Values estimated by a neural network for known or invented materials (not calculations).

Crystal & Space group & Functional & net magnetic moment μ [μB per atom] \\
\hline
Ca$_{2}$MnTa$_{2}$O$_{8}$ & C2/c & ML-r²SCAN+U+rVV10 & 0.00 \\